Compound & Symmetry & Functional & Isochoric specific heat at 298 K [J/(g K)] \\
\hline
Fr$_2$ThSiSbF$_{13}$ & P$\bar{1}$, triclinic & ML-DFT-r2SCAN & 0.36 \\
Fr$_4$Na$_2$Al$_2$TlF$_{15}$ & R$\bar{3}$m, rhombohedral & ML-DFT-r2SCAN & 0.36 \\
YbMnCo$_3$B$_5$O$_{14}$ & C2, monoclinic & ML-r²SCAN+U & 0.55 \\
Bi$_3$Te$_2$PSe$_2$S & C2/m, monoclinic & ML-r²SCAN+rVV10 & 0.19 \\
TiZn$_2$O$_4$ & Fd$\bar{3}$m, cubic & ML-r²SCAN+U & 0.57 \\
RbKRuO4 & P21/m & ML-DFT-r2SCAN & 0.50 \\
GaY4Te8 & F-43m & ML-DFT-r2SCAN & 0.22 \\
KTlGa2S4 & C2/c & ML-r²SCAN+rVV10 & 0.35 \\
Au$_6$Zn$_5$ & Immm, orthorhombic & ML-DFT-r2SCAN & 0.18 \\
BiSc(NiO$_3$)$_2$ & R$\bar{3}$, rhombohedral & ML-DFT-r2SCAN & 0.42 \\
Ga$_2$AlVO$_6$ & C2/c, monoclinic & ML-r²SCAN+U & 0.56 \\
L21 GdAg$_2$In & - & ML-DFT-r2SCAN & 0.20 \\
Li2Hf3SiO9 & Iba2 & ML-DFT-r2SCAN & 0.38 \\
protactinium triiodide (PaI$_3$) & P$\bar{1}$, triclinic & ML-r²SCAN+U+rVV10 & 0.16 \\
LiAg(NO$_2$)$_2$ & Fdd2, orthorhombic & ML-DFT-r2SCAN & 0.70 \\
BiSSe & C2/m, monoclinic & ML-r²SCAN+rVV10 & 0.22 \\
Cs2Pb3Cu2Sb2S10 & C2/m & ML-r²SCAN+rVV10 & 0.28 \\
Rb$_2$CoBi$_2$ & Cmcm, orthorhombic & ML-r²SCAN+rVV10 & 0.19 \\
BaNd$_2$Tl$_2$O$_7$ & P4$_2$/mnm, tetragonal & ML-DFT-r2SCAN & 0.27 \\
AgErCl$_4$ & P2/c, monoclinic & ML-r²SCAN+rVV10 & 0.34 \\
CoAlCO & P6$_3$mc, hexagonal & ML-DFT-r2SCAN & 0.61 \\
Ba(TiO$_3$)(O$_2$) & P1, triclinic & ML-r²SCAN+U+rVV10 & 0.50 \\
Ba$_4$SiAs$_4$ & P4$_2$/nmc, tetragonal & ML-r²SCAN+rVV10 & 0.24 \\
In(CAt$_3$)$_3$ & Cc, monoclinic & ML-DFT-r2SCAN & 0.15 \\